| formula | space group | case | functional | remark | result |
|---|---|---|---|---|---|
| glassy Ga16Te84 | - | - | an ML model of a learned potential | - | density 5.56 g/cm³ |
| AgCo2O4 | Pbcm | - | ML-HSEsol | - | static permittivity 12.1 |
| Cr3SbSe8 | R-3m | (11-23)-oriented surface | ML-DFT-r2SCAN | - | surface energy 0.33 J/m2 |
| Fe3Pd2Au2 | I4/mmm | - | ML-DFT-r2SCAN | - | energy of formation -0.07 eV/atom |
| amorphous Ge29Se61S10 | - | - | ML-DFT-r2SCAN | a learned potential made the glass | static dielectric constant 7.41 |
| Zn2GeSiP4 | I-4 | aluminum-on-germanium substitution | ML-r2SCAN with HSE06 band edges | further charges may be stable | transition level above valence band (0/-1) 0.03 eV |
| amorphous Si25Te49S26 | - | - | ML-r2SCAN+rVV10 | a learned potential made the glass | formation energy -0.21 eV/atom |
| tetragonal Ni3P(100) on zircon-type ZrSiO4(100) | - | - | ML-r2SCAN+rVV10 with HSE06 band edges | this method failed a lab check | electron barrier 2.14 eV |
| Sc4PtPd3 | Pmm2 | - | ML-DFT-r2SCAN | - | energy of formation -1.00 eV/atom |
| Hf12Zn3Cu8Pt | P-3m1 | (10-12) surface | ML-DFT-r2SCAN | - | work function 3.91 eV |
| Re(0001) on a BaF2(110) substrate | - | - | ML-r2SCAN+rVV10 with HSE06 band edges | - | electron barrier 3.41 eV |
| MgPdZnGa2 | P2_1/m | (001)-oriented surface | ML-DFT-r2SCAN | - | work function 4.08 eV |
| LaOsWO7 | P2_1 | (011)-oriented surface | ML-DFT-r2SCAN | - | ionization energy 5.95 eV |
| LiBaSb | P63/mmc | (10-10) surface, from the bulk band edges | ML-DFT-r2SCAN | - | ionization energy 3.04 eV |
| Ca2WO5 | Pna2_1 | neutral oxygen vacancy, O-rich | ML-DFT-r2SCAN | - | defect formation energy 5.52 eV |
| Ti3Ni2Cu2 | Ibam | - | ML-DFT-r2SCAN | - | shear modulus 51 GPa |
| Ba2CoC2O7 | P-42_1m | at 300 K | ML-r2SCAN+U | - | isotopically pure lattice thermal conductivity 2.04 W/(m K) |
| La16MnCu15Sb32 | I-42m | - | ML-DFT-HSE06 | - | predicted band gap 0.00 eV |
| Sc3Li2Si3 | Cmcm | Li and Si on each other's sites, charge: 0 | ML-DFT-r2SCAN | - | energy to exchange two nearby atoms 1.26 eV |
| La3FeO6 | R-3 | - | ML-DFT-r2SCAN | - | electronic permittivity 4.55 |
| GeIr3 | P6_3/mmc | (10-12)-oriented surface | ML-DFT-r2SCAN | - | work function 4.97 eV |
| Cs5Ta4PuOF28 | P1 | - | ML-DFT-HSE06 | - | predicted band gap 3.84 eV |
| ZnS–In0.6875Ga0.3125As0.75Sb0.25 heterointerface, coherently strained to (001)-oriented In0.375Al0.625As | - | - | ML-HSE06 + SOC | this method failed a lab check | hole barrier from the first layer into the second -1.55 eV |
| TiVO4 | Cm | - | ML-r2SCAN+U and HSE06 | - | static permittivity 28.7 |